Machine-learned estimates follow: all values approximate what the named method would give, and none is a calculation or measurement. Some random noise has been added.

For an interstitial Na atom at the plane of contact between ScNi2Ga and Si(111) (remark: an idealized interface), the interface segregation energy (referenced to the dopant inside the semiconductor, negative if the best interface site attracts it) at the ML-predicted r2SCAN level of theory is -1.00 eV.
Checked the ML-predicted r2SCAN segregation energy (negative when the best interface site is more stable than a site inside the semiconductor) for the VGe2/Si(001) heterointerface hosting the As-on-Si substitution (remark: an idealized interface) and got -0.9 eV.
For the Sn-on-Si substitution at the junction of amorphous Y2O3 and SiGe(001) (remark: an idealized interface; a learned potential made the glass), the ML-predicted r2SCAN bulk-to-interface segregation energy is -0.6 eV.
Density functional theory with ML-predicted r2SCAN puts the segregation energy per dopant atom for interstitial C at the interface of Si(001) with an overlayer of Ni3Ge (Cu3Au type) (remark: an idealized interface) at about -2.73 eV.
For the dopant segregation energy for interstitial Ag where RhSi meets SiGe(110) (remark: an idealized interface), the ML-predicted r2SCAN value is -1.99 eV.
Evaluating the dopant segregation energy (positive if the dopant prefers the semiconductor interior to every interface site) for Zn at a site normally held by Ge sitting between the Re (hcp) film and the Ge(110) surface (remark: an idealized interface) with ML-predicted r2SCAN gives -1.1 eV.
We consider an interface between Sb (arsenic type) and Ge(001) containing a single Bi atom replacing Ge (remark: an idealized interface), for which the ML-predicted r2SCAN interfacial segregation energy is about -1.7 eV.
For the Fe_i defect at the interface that Si(001) forms with NiGe (MnP type) (remark: an idealized interface), the segregation energy (dopant energy at the best interface site minus that inside the semiconductor) at the ML-predicted r2SCAN level of theory is -3.0 eV.
Checked the ML-predicted r2SCAN dopant segregation energy (positive if the dopant prefers the semiconductor interior to every interface site) for the Ru_i defect where NbRh3 meets Si(001) (remark: an idealized interface) and got about -2.4 eV.
Applied to Cl at an interstitial site in the interfacial region of Zr5Si3/Ge(110) (remark: an idealized interface), ML-predicted r2SCAN gives the segregation energy (dopant energy at the best interface site minus that inside the semiconductor) as about -3.8 eV.
